Properties predicted by machine learning

MgAl2SnN4 (I-42m)
functional: ML-DFT (r2SCAN)
cohesive energy: 4.95 eV per atom

Sr3AlP3 (strontium aluminum phosphide) (No. 14)
functional: ML-r2SCAN+rVV10
cohesive energy: 4.15 eV per atom

C24H18Ag2I2As4O3 (Pc)
functional: ML-r2SCAN+rVV10
cohesive energy: 4.94 eV per atom

Ce8V2CoNiPb (C2/m)
functional: ML-DFT (r2SCAN)
cohesive energy: 4.20 eV per atom

Cu5MgSb (P4/mmm)
functional: ML-DFT (r2SCAN)
cohesive energy: 3.33 eV per atom

Ca2InGaSiSn2Ir3 (No. 123)
functional: ML-DFT (r2SCAN)
cohesive energy: 4.79 eV per atom

Y4Zn2Al intermetallic (No. 99)
functional: ML-DFT (r2SCAN)
cohesive energy: 3.62 eV per atom

CsKBe8Sb6 (cesium potassium beryllium antimonide) (No. 44)
functional: ML-r2SCAN+rVV10
cohesive energy: 3.22 eV per atom

ZrPt2Hg intermetallic (No. 123)
functional: ML-DFT (r2SCAN)
cohesive energy: 5.12 eV per atom

TbRuGa5 (P4/mmm)
functional: ML-DFT (r2SCAN)
cohesive energy: 4.06 eV per atom

Mg5Au3 intermetallic (No. 59)
functional: ML-DFT (r2SCAN)
cohesive energy: 2.86 eV per atom

Fe6O2Bi3 (No. 12)
functional: ML-DFT (r2SCAN)
cohesive energy: 3.83 eV per atom

Mg7As8PtRh4 (P2/m)
functional: ML-r2SCAN+rVV10
cohesive energy: 3.93 eV per atom

Sc5Al2Sn (P4/mmm)
functional: ML-DFT (r2SCAN)
cohesive energy: 4.24 eV per atom

Sr2RhCu3As4 (strontium rhodium copper arsenide) (No. 115)
functional: ML-DFT (r2SCAN)
cohesive energy: 3.83 eV per atom

RuIrO3 (P21/m)
functional: ML-DFT (r2SCAN)
cohesive energy: 5.25 eV per atom

TaTi5Co6 intermetallic (No. 65)
functional: ML-DFT (r2SCAN)
cohesive energy: 5.37 eV per atom

BaCa6AgAs9 (barium calcium silver arsenide) (No. 47)
functional: ML-DFT (r2SCAN)
cohesive energy: 3.61 eV per atom

Lu2TiO5 (lutetium titanium oxide) (No. 59)
functional: ML-DFT (r2SCAN)
cohesive energy: 7.11 eV per atom

HfTiTa2Al3 intermetallic (No. 187)
functional: ML-DFT (r2SCAN)
cohesive energy: 5.74 eV per atom

MoO(P2O7) (P21/c)
functional: ML-DFT (r2SCAN)
cohesive energy: 5.38 eV per atom

SrNbNi5SnP10 (No. 123)
functional: ML-DFT (r2SCAN)
cohesive energy: 4.30 eV per atom

Rb2PuSiSn2PbS10 (P2/m)
functional: ML-r2SCAN+rVV10
cohesive energy: 4.01 eV per atom

HfNb4AsW3C7 (No. 186)
functional: ML-DFT (r2SCAN)
cohesive energy: 7.47 eV per atom